Approximate values from a learned model for possibly hypothetical materials (not first-principles results).

At the ML-DFT-r2SCAN level, Pb4B6O12S in P3 shows a vibrational Helmholtz energy A_vib at 200 K of 85.6 meV/atom. At the ML-DFT-r2SCAN level, As1 Pb1 Sb1 Zn1 in Cc shows a vibrational Helmholtz energy A_vib at 200 K of -13.5 meV/atom. According to ML-DFT-r2SCAN, F6 Ge1 Mn1 in R-3 has a vibrational Helmholtz energy A_vib at 200 K of 42.9 meV/atom. At the ML-DFT-r2SCAN level, RhAs3 in Im-3 shows a vibrational Helmholtz energy A_vib at 200 K of 20.3 meV/atom. According to ML-DFT-r2SCAN, C1 Sb2 Y4 in I4/mmm has a vibrational Helmholtz energy A_vib at 200 K of 2.0 meV/atom. At the ML-r2SCAN+U level, Co1 La2 O6 Y1 in R-3 shows a vibrational Helmholtz energy A_vib at 200 K of 45.9 meV/atom. At the ML-DFT-r2SCAN level, Ga1 La7 O12 in C2/c shows a vibrational Helmholtz energy A_vib at 200 K of 34.4 meV/atom. According to ML-DFT-r2SCAN, K4 La3 O4 Te4 Y1 in Cm has a vibrational Helmholtz energy A_vib at 200 K of 3.0 meV/atom.